Surrogate-model predictions (not calculations).

When the (010) surface plane of La2C (Cmce) is calculated with ML-DFT-r2SCAN, the surface energy is 0.51 J/m². We ran ML-DFT-r2SCAN on the (1-10) surface plane of La8HfUTa6O32 (P1) and found that its surface energy is 1.02 J/m². We ran ML-DFT-r2SCAN on the (0001) surface plane of Hg2Y5Te8 (P-3m1) and found that its surface energy is 0.03 J/m². When the (110) surface plane of Ag24RuSb7Pt32 (C2) is calculated with ML-DFT-r2SCAN, the surface energy is 1.19 J/m². We ran ML-DFT-r2SCAN on the (101) surface of BaMg3Pt2 (C2/m) and found that its surface energy is 0.77 J/m². When the (10-11) surface plane of Y4Ti2VSb2Se12 (R-3c) is calculated with ML-r2SCAN+U, the surface energy is 0.50 J/m². When the (310) surface plane of YbGa2Ge3 (Cmc21) is calculated with ML-DFT-PBEsol, the surface energy is 0.75 J/m². When the (201) surface plane of BaPdGa (P213) is calculated with ML-DFT-r2SCAN, the surface energy is 0.72 J/m².